SrMgB₄O₈ in P6₃/mcm by ML-DFT-HSE06 → net magnetization 0.000 μB per atom
Ti₂RhIrSb₂ in Pm by ML-DFT-r2SCAN → maximum longitudinal piezoelectric voltage coefficient 34 mV m/N
K2BaZn2H8 in R-3m by ML-r2SCAN shifted to the HSE06 gap → nc(589 nm) 1.85
Sr₅N₂S₂ in C2/m by ML-r2SCAN shifted to the HSE06 gap → long-wavelength Δn 0.078
MgCa₃Te₄ in Cmmm, for T = 300 K by ML-r2SCAN+rVV10 → heat-capacity-weighted anharmonic phonon linewidth as a percentage of frequency 2.94
ScO₈Ge₉ in Cmcm by ML-DFT (LDA) → D_calc 4.90 g/cm3
Sn₃RhZn₂ in P4/mmm by ML-DFT-r2SCAN → elastic modulus c66 34.0 GPa
Co₃AuMn₄ in P6₃/mmc by ML-DFT-r2SCAN → K/G 1.97
Zn₈Ga₂Al in C2/m by ML-DFT-r2SCAN → imaginary relative permittivity (2nk) at 633 nm 29.3
SrCoF₄(110) surface in Cc, from the bulk band edges by ML-r2SCAN+U → electron affinity (EA) 1.61 eV
PbCdI₄ in C2/m by ML-r2SCAN and r2SCAN+rVV10 → ionic contribution to the dielectric constant 8.2
PtAgTl₂O₄ in P6̄m2 by ML-DFT-r2SCAN → bandgap calculated with spin–orbit coupling (SOC) 0.01 eV